Neural-network predictions (not first-principles results).

Calculations on a NbY/a-SiO2 gate stack with ML-DFT-r2SCAN (remark: a learned potential made the glass) yield a unrelaxed work of separation of 3.0 J/m².
With ML-DFT-r2SCAN, we obtain for a PdZr/a-HfO2 gate stack (remark: a learned potential made the glass) a unrelaxed work of separation of 3.2 J/m².
Calculations on an AuZr/a-SiO2 gate stack with ML-DFT-r2SCAN (remark: a learned potential made the glass) yield a unrelaxed work of separation of 1.4 J/m².
Calculations on a largely disordered AlPb/a-Al2O3 gate stack, interfacial oxygen 7 nm⁻² with ML-DFT-r2SCAN (remark: a learned potential made the glass) yield a unrelaxed work of separation of 3.0 J/m².
Calculations on a Cd3Os/a-Al2O3 gate stack with ML-DFT-r2SCAN (remark: a learned potential made the glass) yield a unrelaxed work of separation of 0.6 J/m².
Calculations on crystalline TlZrC2 on amorphous Al2O3 with ML-DFT-r2SCAN (remark: a learned potential made the glass) yield a unrelaxed work of separation of 1.4 J/m².
Calculations on a TaIn/a-HfO2 gate stack with ML-DFT-r2SCAN (remark: a learned potential made the glass) yield a unrelaxed work of separation of 0.7 J/m².
With ML-DFT-r2SCAN, we obtain for a Zr3Ru/a-Al2O3 gate stack (remark: a learned potential made the glass) a unrelaxed work of separation of 3.4 J/m².